Estimates, from a fitted model

For each compound: ML-estimated bulk modulus [gigapascals]; ML-estimated thermal conductivity [W/m·K]; ML-estimated formation enthalpy [eV/atom]; ML-estimated highest zone-centre phonon frequency [cm-1]
hexagonal Hf2SnB [P63/mmc, no. 194] 140 32.2 -0.72 537
Sr12InH4C18 51 2.77 -0.27 2430
Ba2CuAs2H8O14 38 1.57 -1.56 2486
GdO2 160 5.3 -3.28 745
H2CrO4 21 2.71 -1.32 2422
ZnN2 80 7.4 0.12 1683
Al0.5Ga0.5VO4 120 3.28 -2.55 1012
Ga2S2Se4ZnZr 40 1.26 -1.07 384